{"compound": "SrV3Sb4", "space_group": "Fmmm", "system": "(111) surface", "method": "ML-r2SCAN+rVV10", "surface energy [J/m2]": 0.87}
{"compound": "Sr2GeO4", "space_group": "P21/m", "system": "(011) surface", "method": "ML-r2SCAN meta-GGA", "surface energy [J/m2]": 0.66}
{"compound": "orthorhombic Cu2Au2SiSe4", "space_group": "I222", "system": "(010) surface", "method": "ML-r2SCAN meta-GGA", "surface energy [J/m2]": 0.20}
{"compound": "CsZnIn2As3", "space_group": "P42/mmc", "system": "(111) surface", "method": "ML-r2SCAN+rVV10", "surface energy [J/m2]": 0.49}
{"compound": "As2TeSeS", "space_group": "P21/m", "system": "(10-3) surface", "method": "ML-r2SCAN+rVV10", "surface energy [J/m2]": 0.23}
{"compound": "hexagonal MgPd3Au3", "space_group": "P63/m", "system": "(21-30) surface", "method": "ML-r2SCAN meta-GGA", "surface energy [J/m2]": 1.33}
{"compound": "rhombohedral MgSb2S", "space_group": "R3m", "system": "(01-12) surface", "method": "ML-r2SCAN+rVV10", "surface energy [J/m2]": 0.46}
{"compound": "tetragonal La2Be2SiO7", "space_group": "P-421m", "system": "(211) surface", "method": "ML-r2SCAN meta-GGA", "surface energy [J/m2]": 1.22}
{"compound": "orthorhombic Ag2ZnGa2S5", "space_group": "C2221", "system": "(011) surface", "method": "ML-r2SCAN meta-GGA", "surface energy [J/m2]": 0.44}
{"compound": "hexagonal YNi2", "space_group": "P6222", "system": "(21-30) surface", "method": "ML-r2SCAN meta-GGA", "surface energy [J/m2]": 1.65}
{"compound": "rhombohedral BaSr2MnPHF4", "space_group": "R-3m", "system": "(01-15) surface", "method": "ML-r2SCAN meta-GGA", "surface energy [J/m2]": 0.52}
{"compound": "tetragonal Mg2BeTe3", "space_group": "I-4m2", "system": "(112) surface", "method": "ML-r2SCAN+rVV10", "surface energy [J/m2]": 0.49}
{"compound": "trigonal Na8Ta9P18", "space_group": "P-31m", "system": "(0001) surface", "method": "ML-r2SCAN meta-GGA", "surface energy [J/m2]": 0.43}
{"compound": "hexagonal Sc2Zr3C", "space_group": "P6/mmm", "system": "(0001) surface", "method": "ML-DFT (PBEsol)", "surface energy [J/m2]": 1.59}
{"compound": "tetragonal Tc5Si3", "space_group": "I4/mcm", "system": "(101) surface", "method": "ML-r2SCAN meta-GGA", "surface energy [J/m2]": 2.18}
{"compound": "Sc3NbC4", "space_group": "Cmmm", "system": "(100) surface", "method": "ML-r2SCAN meta-GGA", "surface energy [J/m2]": 1.51}